We used a machine-learned model to estimate what the named method would give for every value below; these are not calculations or measurements. Some random noise has been added.

Note on the Al$_{3}$Sc(111)/anti-CdI2-type Ta$_{2}$C(0001) junction incorporating sulfur at 0.69 monolayer coverage (remark: this method has passed no lab check, and failed one on pairs that react): work of separation (relaxed separated slabs minus the joined interface, per unit area, with the impurity on its preferred side) with ML-r2SCAN+rVV10 is 1.2 J/m².
The ML-r²SCAN number for the relaxed separation energy per unit area of a film of Sb(0001) on fluorite-type CoSi$_{2}$(111) with manganese at a coverage of 2.00 ML at the interface (remark: not checked against measurements) is about 2.3 J/m².
In the ML-r2SCAN+rVV10 description of Ru(0001) bonded to CrB-type TaB(111) with a sheet density of 1.3e15 boron atoms per cm² in between (remark: this method has passed no lab check, and failed one on pairs that react), the impurity-modified work of separation is 5.0 J/m².
If ML-r²SCAN is used for W(110) bonded to TaN(110) (rock salt type) with 12.2 atoms of fluorine per square nanometre in between (remark: not checked against measurements), the resulting relaxed film-substrate work of separation is 0.3 J/m².
The ML-r²SCAN prediction for the relaxed interfacial work of separation of RuAl(110) deposited over an amount of chlorine equivalent to 0.21 ML on W-terminated tungsten carbide-type WC(0001) (remark: not checked against measurements) is about 1.0 J/m².
The ML-r2SCAN+rVV10 prediction for the work of separation of Nb(110) on ζ-Fe2N-type V$_{2}$C(111) with chlorine at 1/3 monolayer coverage between them (remark: this method has passed no lab check, and failed one on pairs that react) is 1.81 J/m².
The short answer is that the ML-r²SCAN work of separation for a film of NiAl(110) on rock salt-type HfN(001) with 7.6 atoms of chlorine per square nanometre at the interface (remark: not checked against measurements) is 0.21 J/m².
For the relaxed work of separation (impurity left on the energetically preferred surface) of the In(101)/lithium niobate-type LiNbO$_{3}$(11$\bar{2}$0) boundary decorated with boron at a coverage of 1.06 ML (remark: this method failed a lab check: a work of adhesion's change between two substrates), ML-r2SCAN+rVV10 yields about 0.49 J/m².
For the film-substrate work of separation (including relaxation, with the impurity remaining on the surface where it is more stable) for ZrO$_{2}$(100) (polar orthorhombic hafnia type) coated with Rh(001), with a sheet density of 6.8e14 boron atoms per cm² at the boundary (remark: not checked against measurements), the ML-r²SCAN value is about 0.9 J/m².
The ML-r2SCAN+rVV10 number for the work of adhesion (energy per area to part the interface into relaxed surfaces, leaving the impurity where the energy is lower) of the Sb(0001)/Si-terminated FeSi-type CoSi(111) interface after the addition of carbon at 0.44 monolayer coverage (remark: this method has passed no lab check, and failed one on pairs that react) is 1.2 J/m².
Density functional theory with ML-r²SCAN puts the separation energy per unit area (after relaxation, impurity kept on the side that minimizes the energy) for the Ru(0001)/B-type pentoxide-type Nb$_{2}$O$_{5}$(111) stack with sulfur at 3/4 monolayer coverage between the layers (remark: not checked against measurements) at 0.1 J/m².
Our ML-r²SCAN estimate of the relaxed work of separation (impurity left on the energetically preferred surface) for ZrO$_{2}$(001) (baddeleyite type) covered first with nitrogen at an areal density of 12.1 nm^-2 and then with Bi(0001) (remark: not checked against measurements) is 0.2 J/m².
Modelling an overlayer of Ag(001) on ruthenium diboride-type RuB$_{2}$(110) with a sheet density of 3.8e14 carbon atoms per cm² at the buried interface (remark: not checked against measurements) with ML-r²SCAN, one finds that the work of separation after relaxation is 1.40 J/m².
Method: ML-r2SCAN+rVV10; property: relaxed work of separation (cost per unit area of detaching the film, with the impurity on the more favourable face); structure: Sn(100) on scheelite-type HfGeO$_{4}$(001) with titanium at a coverage of 1.10 ML trapped beneath the film (remark: this method failed a lab check: a work of adhesion's change between two substrates); value: about 2.62 J/m².
